ML estimates for possibly hypothetical materials.

crystal, functional, remark, Young's modulus [GPa]
amorphous 60La2O3–35.2PbO–4.8SiO2 (mol%), ML-r²SCAN+rVV10, a learned potential made the glass, 61